compound	symmetry	system	method	result
orthorhombic Al1 As2 Rb1 S6	#43	-	ML-r2SCAN+rVV10	average electron effective mass 1.38 m0
monoclinic C9H17BO6	#4	-	ML-HSE06	predicted bandgap energy 6.62 eV
PtLu2S4	Pnma	(100) surface	ML-r2SCAN	IP 5.57 eV
amorphous Al–Mg–Ta–O (22.9 at.% Al, 16.9 at.% Mg, 2.5 at.% Ta and 57.6 at.% O)	-	-	an ML model of a learned potential	density (d) 3.41 g/cm3